Estimates, from a fitted model

# ML-estimated fundamental band gap [electron volts]; ML-estimated melting point [K]; ML-estimated Vickers hardness H_V [GPa]; ML-estimated bulk modulus [GPa]; ML-estimated formation enthalpy [eV/atom]
Si0.81Ge0.19, 1.0 1488 9.3 92 -0.06
CsBiO2, 2.9 1023 1.57 24.2 -1.44
MgCd0.1Hg0.9Te2, 1.2 1056 0.85 37.9 -0.58
Sb2Te2.81Se0.19, 0.32 831 0.66 36.3 -0.13
GdBiS2O, 1.0 1477 2.28 70 -1.81
Ta3Br8, 0.72 904 1.76 21.5 -1.03
Fe(NCO)2, 3.4 812 3.52 42.3 -0.57
TlAgGeSe3, 1.5 757 1.18 26.7 -0.31
BaNd2S4, 2.8 1954 2.85 62 -2.41
Sb2YbO2Cl14, 2.3 390 1.07 9.8 -1.10
ZrCrFeSnF12, 2.8 901 3.41 35.5 -2.98
Mo0.8Sn0.2Se2, 1.0 1366 3.40 48.2 -0.64
Cu2GeS2.49Se0.51, 1.5 1056 3.28 77 -0.36
orthorhombic SrHgSe2 (space group Pmc2_1, orthorhombic), 1.6 1175 1.20 39.4 -1.25
Cs2MgGe3Se7.95S0.05 (space group P212121), 2.1 873 1.82 17.3 -0.83
ZnTe0.01S0.99, 3.6 1901 1.92 77 -1.05
VS3H3O, 2.0 516 1.40 14.5 -0.72
Cs2WO0.5Cl5.5, 1.3 756 1.30 14.7 -1.76
SrAl2GeSe6, 2.5 1179 4.17 37.2 -1.12
CdH4Se2O5, 4.2 628 1.62 28.5 -0.91
Sr3P2, 1.4 1766 2.41 41.6 -1.20
NaB(IO3)4, 4.1 694 2.75 28.3 -0.75
CuZnAlO3, 3.0 1655 7.9 162 -2.16
Cu6Zn3Sn3Se4Te8, 0.8 996 2.38 55 -0.35
RbTm2CuS4, 2.1 1577 2.88 60 -1.89
AsSbPt, 0.27 1513 8.8 178 -0.60
SrMg2Bi2, 0.44 1251 1.97 36.5 -0.68
RbAgSe, 1.4 1096 0.57 28.1 -0.79
Rb2DyCu3Se4, 1.7 1309 1.70 38.8 -1.10
Sn0.5Ge0.5Se, 1.0 869 0.98 37.4 -0.38
Yb2CdSbPSe5, 1.2 1225 2.15 48.2 -1.07
ZrS0.6Se1.4, 1.2 1545 2.00 37.0 -1.59